Machine-learning estimates for possibly hypothetical materials (not first-principles results):

* PdAg3 [P-43m]: ML-DFT-PBEsol G 39 GPa
* AlHf4C5 [P3m1]: ML-DFT (LDA) G 154 GPa
* Li4Zr3Al2Cr4S14 [C2/m]: ML-DFT-r2SCAN G 43 GPa
* Na6TaSbS8 [P-4]: ML-r²SCAN+rVV10 G 9 GPa